Estimates, from a fitted model

ML-estimated band gap [eV]:
K2.76Na0.24N: 1.07
Rb2NiSe10: 1.30
LiGeAs: 0.88
Ga2GeTe: 0.96
GdAlI6: 3.06
Bi2O0.1Se2.9: 0.40
Pb0.6Mn0.4O: 2.18
RbIn4Se11As3: 1.73
ScCsS2: 3.18
Zn3PN: 1.11
LaCo0.05Mn0.95PO: 0.90
LiSiSbS2O10: 4.97
Cu0.768N0.3O0.78Sr1.152: 1.55
HfGeS4 (Cmc21): 2.22
Cs2PbI5.75Br0.25: 1.66
ReOSe: 1.02
Ca3Bi2O6: 3.20
Ba2.85Sr0.15BiN: 0.83
KB5PbS0.03O8.97: 3.13
WS1.32O0.68 (P63/mmc, #194): 1.95
NaSc0.9Yb0.1Si2O6: 4.41
PrFeS3: 0.69
TlAsPbSe3: 0.95
C0.94Si0.06F4 (C2/c, #15): 12.39
Pd0.02Pb0.98O2: 1.62
Ba5GeCl6O4: 4.73
Mn2NBr: 2.84
Ta3LiV3.2Bi0.8O12: 1.01
AlN0.94Sb0.06: 4.30
K0.4Cs0.6GaS2: 3.72
NdICN2: 3.24
Se3SnZn: 1.72